# Machine-learning estimates

ML-DD-RSH-CAM run on TiS2 (P-3m1), S vacancy (remark: further charges may be stable) finished: acceptor ionization energy (0/−) = 0.50 eV
ML-r²SCAN with HSE06 band edges run on Ga3AlP4 (I-42m), N on P's site (remark: further charges may be stable) finished: acceptor ionization energy (0/−) = 2.20 eV
ML-HSE06 run on chalcopyrite MgGeAs2, point defect C_As (remark: further charges may be stable) finished: acceptor ionization energy (0/−) = 0.03 eV
ML-r²SCAN with HSE06 band edges run on HfTiO4 (P-1, triclinic), point defect Al_Ti (remark: further charges may be stable) finished: acceptor ionization energy (0/−) = 1.13 eV
ML-r²SCAN with HSE06 band edges run on Sc2Mo3O12 (Pbcn), In on Sc's site (remark: further charges may be stable) finished: acceptor ionization energy (0/−) = 5.09 eV
ML-r²SCAN with HSE06 band edges run on SrAgSb (Pnma), interstitial H (remark: further charges may be stable) finished: acceptor ionization energy (0/−) = 0.00 eV
ML-HSE06 run on Ag2In2Se3S (C2, monoclinic), point defect Mg_In (remark: further charges may be stable) finished: acceptor ionization energy (0/−) = 0.02 eV
ML-r²SCAN+rVV10 with HSE06 band edges run on Hg4BeS5 (I-4), Cu on Be's site (remark: further charges may be stable) finished: acceptor ionization energy (0/−) = 0.68 eV
ML-HSE06 run on Cu2HgSiTe2Se2 (C2), As on Te's site (remark: further charges may be stable) finished: acceptor ionization energy (0/−) = 0.06 eV
ML-r²SCAN with HSE06 band edges run on BaSnO3 (Pm-3m, cubic), point defect K_Ba (remark: further charges may be stable) finished: acceptor ionization energy (0/−) = 0.48 eV
ML-HSE06 run on C16H22N2 (P-1, triclinic), point defect Cr_H (remark: further charges may be stable) finished: acceptor ionization energy (0/−) = 3.62 eV
ML-HSE06 run on As2S3 (P21/c, monoclinic), point defect N_S (remark: further charges may be stable) finished: acceptor ionization energy (0/−) = 0.82 eV
ML-HSE06 run on Ba4Nb2TeO12 (R3m, rhombohedral), point defect N_O (remark: further charges may be stable) finished: acceptor ionization energy (0/−) = 1.58 eV
ML-HSE06 run on KLiZnGeAs4 (Pc, monoclinic), point defect Mg_As (remark: further charges may be stable) finished: acceptor ionization energy (0/−) = 0.64 eV
ML-HSE06 run on Ba3(AsO4)2 (R-3m, rhombohedral), point defect Pt_As (remark: further charges may be stable) finished: acceptor ionization energy (0/−) = 3.04 eV
ML-DD-RSH-CAM run on GeSe (Pnma), Al on Ge's site (remark: further charges may be stable) finished: acceptor ionization energy (0/−) = 0.89 eV